ML-HSE06 predicts that ZrTaAl4 (P21/m) has an estimated band gap of 0.00 eV.
ML-r2SCAN predicts that ZrMn6P4 (P-6m2) has a ΔE_f of -0.70 eV atom⁻¹.
ML-r2SCAN gives the (001) surface of Cd3CuRhO6 (C2/c) (from the bulk band edges) an ionisation energy of 4.86 eV.
ML-r2SCAN+rVV10 with HSE06 band edges predicts that P6/mmm LaZn₅(101̄0)/Fm3̄m SrO(100), fit 2 (remark: this method failed a lab check) has an n-SBH of 1.38 eV.
ML-r2SCAN+rVV10 with HSE06 band edges gives Fm3̄m CoSi₂(110)/Pmc2₁ AlGaN₂(010) [wurtzite (10-10)] (remark: this method failed a lab check) an n-SBH of 1.83 eV.
an ML model of a dielectric-dependent hybrid + SOC gives a β-In₀.₂₅Ga₁.₇₅O₃/β-Al₀.₇₅Ga₁.₂₅O₃ heterostructure, coherently strained to (001)-oriented β-Al₀.₅Ga₁.₅O₃ (remark: this method failed a lab check) an electron barrier from the first layer into the second layer of 0.86 eV.
ML-r2SCAN gives Cu₃AuIn (#62) a plasma frequency of 6.77 eV.
ML-r2SCAN gives Na₂MgSi₃O₈ (#4) a hole effective mass of 12.3 m_0.
ML-r2SCAN gives LiPu₂F₇ (#166) a hole effective mass of 48 m_0.
ML-r2SCAN gives the (40-1) surface of In2Al3As5 (C2) a surface formation energy of 0.75 J m-2.
ML-r2SCAN gives glassy Co₆₀B₁₉Fe₂₁ (remark: a learned potential made the glass; the modulus is about 15% above a fully relaxed glass's) an E-modulus of 178 GPa.
ML-r2SCAN gives Cs₂AuH₅ (#107) a hole effective mass of 1.05 m_0.
ML-r2SCAN+rVV10 with HSE06 band edges gives Fm3̄m ZrO₂(110) with a F4̄3m AlP(110) overlayer a hole barrier from the film into the substrate of 2.94 eV.
ML-r2SCAN+rVV10 predicts that PdBi₂/ML BiOI has an unrelaxed work of separation W_sep of 0.29 J m-2.
ML-r2SCAN predicts that C₂O₂S (0001) (#164) (from the bulk band edges) has an ionisation energy of 6.56 eV.
ML-r2SCAN+rVV10 predicts that Fe(110) on OsB2(110) (ruthenium diboride structure) (remark: this method failed a lab check) has a W_sep of 4.65 J m-2.
ML-r2SCAN predicts that a neutral Se vacancy in Li₃AsSe₃ (#198) (Se-rich limit) has a defect formation enthalpy ΔH_f of 1.72 eV.
ML-r2SCAN+rVV10 with HSE06 band edges predicts that C2/m As2Te3(001) on P2/c LuTaO4(010) has a hole barrier from the film into the substrate of 3.75 eV.
ML-r2SCAN predicts that Y₃Ni₂Zn₉ (#71) has a bulk modulus B of 91 GPa.
ML-r2SCAN+U predicts that CuPd₃PtO₅ (#166) has a plasma frequency of 1.98 eV.
ML-r2SCANh predicts that YGa₃N₄ (#36) has an estimated band gap of 2.67 eV.
ML-r2SCAN gives a largely disordered Pt₃W/a-HfSiO₄ gate stack (remark: a learned potential made the glass) an unrelaxed work of separation of 1.36 J m-2.
ML-r2SCAN gives a Sb₃Tl/a-HfO₂ gate stack, with 2 O/nm² at the interface (remark: a learned potential made the glass; this method failed a lab check) an effective work function of 4.71 eV.
ML-HSE06 gives InTa₃Si₆N₁₂ (#189) an estimated band gap of 0.14 eV.